A fitted model's guesses for materials that may not exist

| Formula | Symmetry | Method | Remark | Result |
|---|---|---|---|---|
| Mg₄Zn₃Ag₂Bi₂Rh | Pma2, orthorhombic | ML-r²SCAN | - | bulk modulus B 70 GPa |
| ZnSe/In₀.₅Ga₀.₅As₀.₃₁₂₅P₀.₆₈₇₅, coherently strained to (110)-oriented Ge | - | ML-HSE06 + spin-orbit coupling | this method failed a lab check | conduction band offset Ec(second layer) − Ec(first layer) -0.06 eV |